Every entry in this file is a machine-learned estimate of what the listed functional would return, not a calculated or measured result. Some random noise has been added.

ML-predicted r2SCAN+rVV10 film-substrate work of separation (including relaxation, with the impurity remaining on the surface where it is more stable) for the Au(111)/FeSi-type CoSi(110) boundary decorated with 2.5 N atoms per square nanometre (remark: this method has passed no lab check, and failed one on pairs that react): 1.96 J/m2.
Result for Mg substituting for Ge as a nearest neighbour of a single F interstitial in germanium, ML-predicted HSE06 level, pairing energy (isolated neutral defects minus neutral pair, positive if bound): 1.83 eV.
At the ML-predicted HSE06 level, the interstitial trapping energy (energy before capture minus energy after, neutral charge states throughout) for interstitial C added to the Sb4V complex in germanium is about 0.9 eV.
ML-predicted HSE06 interstitial detachment energy (cost of moving the added interstitial far from the cluster, all species neutral) for the complex formed when Zn at an interstitial site joins a dopant-vacancy complex of composition Al3V in Si: 2.4 eV.
According to ML-predicted HSE06, the total complex binding energy (summed formation energies of the neutral constituents minus that of the neutral cluster) for a vacancy with two Zn and one Se on neighbouring lattice sites in silicon equals 6.4 eV.
With ML-predicted HSE06, the binding energy (drop in energy from two distant neutral defects to one neutral pair) for the nearest-neighbour configuration of one Mo atom in an interstitial position and As on a host lattice site in Si (Fd-3m) is 0.5 eV.
For AuGa2 (fluorite type) on SiGe(001) with interstitial C at the interface (remark: an idealized interface), ML-predicted r2SCAN gives the segregation energy as -1.4 eV.
Here the relaxed film-substrate work of separation for corundum-type In2O3(11-20) coated with Pt(111), with 4.4 N atoms per square nanometre at the boundary (remark: not checked against measurements) is given by ML-predicted r2SCAN as 0.5 J/m².
The pairing energy (isolated neutral defects minus neutral pair, positive if bound) that ML-predicted HSE06 assigns to the 1NN complex of Be occupying one Ga site with substitutional Se on the As site in zinc-blende GaAs is 1.8 eV.
For the film-substrate work of separation (including relaxation, with the impurity remaining on the surface where it is more stable) of a layer of Mo(110) on a substrate of ZrC(110) (rock salt structure) with 12.8 atoms of F per square nanometre sandwiched between them (remark: this method has passed no lab check, and failed one on pairs that react), ML-predicted r2SCAN+rVV10 yields 2.36 J/m².
The interfacial work of separation (both surfaces relaxed, impurity retained by the one that binds it more strongly) obtained with ML-predicted r2SCAN for Pd(001)/ZrO2(101) (tetragonal zirconia structure) with C at a dose of 8.8e14 cm^-2 between film and substrate (remark: not checked against measurements) is 0.2 J/m2.
When N at an interstitial site at the boundary between Ge(111) and a film of TaSi2 (remark: an idealized interface) is treated with ML-predicted r2SCAN, the interface segregation energy is -2.64 eV.
